BHfInTi2 (P4/mmm, tetragonal) by ML-DFT (r2SCAN) -> plasmonic quality −ε1/ε2 at 633 nm 0.02
AgLa8Sn2 (Cm, monoclinic) by ML-DFT (r2SCAN) -> reflectance (633 nm) 59.7 %